tetragonal Sn (110) on a monoclinic Gd3BiO3 (20-1) substrate by ML-r²SCAN+rVV10 with HSE06 band edges (remark: this method failed a lab check; 4f levels left out) => Schottky barrier Φ_n 0.88 eV
tetragonal Zn6Cu3NiGe2 (I4/mmm) by ML-r²SCAN => predicted energy gap 0.00 eV